Estimates, from a fitted model

# ML-estimated photoelectric work function [eV]; ML-estimated Debye temperature Θ_D [kelvins]; ML-estimated bulk modulus K [GPa]
Ni$_{0.9}$Sn$_{0.1}$ = 4.8 392 182
Pt$_2$Ge = 5.1 236 198
Cd$_2$YbCaAs$_3$ = 3.8 231 55
TiH$_6$CNCl$_3$ = 5.0 253 11.9
DyH$_{12}$C$_3$S$_3$N$_6$Cl$_3$ (Cc) = 5.1 234 13.2
Yb$_2$Te$_3$ = 4.3 167 48.1
GeC = 5.1 741 198
PrB$_{5.82}$Ga$_{0.05}$ = 3.1 681 168
GeP2S6 = 5.3 204 14.3
Pd$_2$Sn = 4.6 215 140
BiAg$_3$S$_3$ = 5.1 134 32.2
Ge$_{0.95}$S$_{0.05}$Se$_{0.95}$ = 5.2 221 35.6
BaVSnPO8 = 5.5 379 58
PdSnSe$_4$ = 5.1 191 38.1
CoY = 3.1 292 78
P$_{0.9}$Ge$_{0.1}$ = 5.0 335 27.3
Bi$_3$Eu$_5$As = 3.3 164 41.0
PdMnO$_2$ = 4.8 392 153
Te$_{0.06}$Rh$_{0.94}$ = 5.1 417 246
ZrSe$_{0.546}$S$_{0.364}$ = 3.6 316 114
GeB$_3$ = 5.4 797 141
YAgGe = 3.6 336 93
Ni$_7$Ge$_2$ = 4.8 429 193
Na$_4$SSe = 3.6 315 28.6